ML-r²SCAN+rVV10 with HSE06 band edges gives a vacant Cd site (Va_Cd) in MgCdTe2 in P-4m2 (in the growth that favours it most) (remark: further charges may be stable) a formation energy with Fermi level in mid gap of 1.43 eV.
ML-r²SCAN+rVV10 gives a CuZn(110)/TiSi2(001) (C49 structure) stack (remark: this method failed a lab check) a work of separation of 2.65 J/m².
ML-r²SCAN+rVV10 gives Hg3Te2Se in R3 an energy of formation of -0.14 eV per atom.
ML-r²SCAN+rVV10 gives amorphous Sn70Mo17In13 oxide (remark: a learned potential made the glass) a density of 6.44 g/cm³.
ML-r2SCAN gives a film of crystalline CuPt on a-Al2O3 (remark: a learned potential made the glass; this method failed a lab check) an effective work function of 5.27 eV.
ML-r²SCAN+rVV10 predicts that BiOBr2 (001) in Fddd has a surface energy of 0.15 J/m².
ML-r²SCAN+rVV10 predicts that amorphous In0.74Ga0.23Ge0.03Ox (remark: a learned potential made the glass) has a formation energy of -1.82 eV/atom.
ML-r²SCAN+rVV10 with HSE06 band edges gives R-3m KSmS2(10-14) on Pnma CaH2(001) (remark: 4f levels left out) a valence offset (film less substrate) of 0.13 eV.
ML-r²SCAN+rVV10 gives Sn2Zn3 (001) in I4/mmm a surface energy of 0.58 J/m².
ML-r²SCAN with HSE06 band edges predicts that C substituting for P (C_P) in ruthenium diphosphide in Pnnm (in the growth that favours it most) (remark: further charges may be stable) has a formation energy with Fermi level in mid gap of 3.05 eV.
ML-r2SCAN predicts that ScHf5N5 in C2/m has a resistivity at 300 K of 33.0 μΩ cm.
ML-r²SCAN+rVV10 predicts that amorphous La0.62Ta0.33Al0.05Ox (remark: a learned potential made the glass) has a density of 6.87 g/cm³.
ML-r2SCAN gives BGa2 in Fddd a plasma frequency of 7.10 eV.
ML-r2SCAN predicts that Ag at infinite dilution in elemental manganese in P4_132 has a heat of solution from its element of 0.52 eV.
ML-HSE06 gives Ti substituting for Al (Ti_Al) in InAlAs2 in I-42d (remark: further charges may be stable) a transition level above valence band (+1/0) of 0.50 eV.
ML-r2SCAN predicts that Ta2CrNi3As6 in Pmn21 has a plasma frequency of 2.25 eV.